Rough figures, taken from calculations and perturbed at random

Compound; System; Method; E(2+/3+) - E_VBM [eV]
monoclinic HfO2; substitutional Si impurity at the Hf site neighboring an interstitial N atom (Si_Hf–N_i); approximate HSE06 hybrid DFT; 1.82